All values below are estimates from a machine-learned model of what the named method would give, not calculations or measurements. Some random noise has been added.

The surrogate HSE06 hybrid DFT prediction for the binding energy (neutral pair from neutral constituents, positive means attraction) of a vacancy of O next to interstitial Ti in HfO2 (Pca21) is 0.97 eV.
The surrogate HSE06 hybrid DFT data give the pairing energy for neutral defects (positive means attraction) for the Co–Ba complex (Co_{Ge}–Ba_{Ge}) in diamond-cubic Ge (Fd-3m) as about 1.5 eV.
Checked the surrogate HSE06 hybrid DFT association energy (positive = bound) for neutral defects for a Cr–vacancy defect pair (Cr_{Al}–V_{La}) in rhombohedral LaAlO3 and got 0.7 eV.
Entry for an interface between a-Ta₀.₉Nb₀.₁O₂.₅ and Si(001) containing Sn occupying one Si site (remark: an idealized interface; a learned potential made the glass): surrogate r2SCAN meta-GGA segregation energy (final minus initial energy as the dopant leaves the semiconductor interior for the best interface site) = -0.4 eV.
The surrogate HSE06 hybrid DFT result for the binding energy (neutral pair from neutral constituents, energy cost of separating the pair) of a vacancy of N next to interstitial Pd in beta-Si3N4 (P63/m) is 4.5 eV.
The surrogate HSE06 hybrid DFT data give the complex binding energy (neutral defects, energy cost of separating the pair) for Y on Si's site next to interstitial C in zinc-blende SiGe (F-43m, an ordered alloy) as 1.3 eV.
Within surrogate HSE06 hybrid DFT, the binding energy Eb (positive if bound) for neutral defects for Ni on Sc's site next to Sb on O's site in cubic Sc2O3 (Ia-3) comes to about 2.8 eV.
Using surrogate HSE06 hybrid DFT, we find that the binding energy Eb (neutral pair from neutral constituents, > 0 is attractive) for Hf on Si's site next to In on Ge's site in zinc-blende SiGe (F-43m, an ordered alloy) is about 0.0 eV.
Question: For the W/Ge(001) interface with interstitial S (remark: an idealized interface), what is the bulk-to-interface transfer energy (dopant energy at the best interface site minus that in the semiconductor) in surrogate r2SCAN meta-GGA? Answer: about -1.91 eV.
The surrogate HSE06 hybrid DFT data give the incremental interstitial binding energy for the vacancy-dopant cluster N3V in α-Ge after capturing Au at an interstitial site (remark: all defects neutral) as 3.27 eV.
